Estimated by a model fitted to DFT

scandium(0001)/zirconia(111) (baddeleyite type) interface
functional: estimated r2SCAN+rVV10
remark: this method failed a lab check: a work of adhesion's change between two substrates
work of separation: 2.22 J m⁻²

Fm-3m Co2FeSi(111) on Pm-3n W(110)
functional: estimated r2SCAN+rVV10
work of separation: 5.81 J m⁻²

P63/mmc NbSe2(0001) on P-6m2 TaN(11-20)
functional: estimated r2SCAN+rVV10
work of separation: 1.97 J m⁻²

zirconium carbide (100)/praseodymium nitride (100)
functional: estimated r2SCAN+rVV10
remark: this method failed a lab check: work of separation
work of separation: 1.26 J m⁻²

dimolybdenum nitride (001)/Cu15Si4(100)
functional: estimated r2SCAN+rVV10
work of separation: 2.91 J m⁻²

YZn(100)/β-Co(110)
functional: estimated r2SCAN+rVV10
work of separation: 3.81 J m⁻²

Ta2Se3(10-1)/silver hexafluorotantalate (001)
functional: estimated r2SCAN+rVV10
remark: this method failed a lab check: work of separation
work of separation: 0.42 J m⁻²

Ta2Ni(211)/Zr2InN(0001)
functional: estimated r2SCAN+rVV10
work of separation: 4.3 J m⁻²

lithium zinc nitride (110)/RbLaS2(10-14)
functional: estimated r2SCAN+rVV10
work of separation: 0.61 J m⁻²

palladium sulfide (110)/titanium trisulfide (10-1)
functional: estimated r2SCAN+rVV10
work of separation: 0.64 J m⁻²

palladium silicide (0001)/LiPd(10-11)
functional: estimated r2SCAN+rVV10
work of separation: 2.62 J m⁻²

Pd13Te3(111)/beryllium(10-11)
functional: estimated r2SCAN+rVV10
work of separation: 3.73 J m⁻²

Hf3AlN(021)/tantalum hemicarbide (10-10)
functional: estimated r2SCAN+rVV10
work of separation: 5.53 J m⁻²

cadmium telluride (111)A/indium monosulfide (010)
functional: estimated r2SCAN+rVV10
work of separation: 0.69 J m⁻²

P-6m2 NbN(10-12) on Pmn21 Cu2ZnSiS4(010)
functional: estimated r2SCAN+rVV10
remark: this method failed a lab check: work of separation
work of separation: 2.02 J m⁻²

dimolybdenum carbide (010)/magnesium diboride (0001)
functional: estimated r2SCAN+rVV10
work of separation: 5.29 J m⁻²

C2/c Ta6S(001) on Fm-3m La(111)
functional: estimated r2SCAN+rVV10
work of separation: 3.2 J m⁻²

NbIr(101)/Li2CeP2(10-11)
functional: estimated r2SCAN+rVV10
remark: this method failed a lab check: work of separation
work of separation: 2.43 J m⁻²

P63/mcm Hf5Si3(10-10) on Pm-3m ZrIr3(100)
functional: estimated r2SCAN+rVV10
work of separation: 5.58 J m⁻²

Tl(0001) on Al-ended LiAlO2(101) (γ-LiAlO2 structure)
functional: estimated r2SCAN+rVV10
remark: this method failed a lab check: a work of adhesion's change between two substrates
work of separation: 0.67 J m⁻²

magnesium chloride (0001)/platinum tetrafluoride (010)
functional: estimated r2SCAN+rVV10
work of separation: 0.16 J m⁻²

scandium aluminate (100)/aluminum fluoride (10-14)
functional: estimated r2SCAN+rVV10
work of separation: 2.87 J m⁻²

RbHoSe2(10-14)/beryllium oxide (10-10)
functional: estimated r2SCAN+rVV10
work of separation: 0.73 J m⁻²

Pt2Ge3(201)/ScAlCO(01-12)
functional: estimated r2SCAN+rVV10
remark: this method failed a lab check: work of separation
work of separation: 1.87 J m⁻²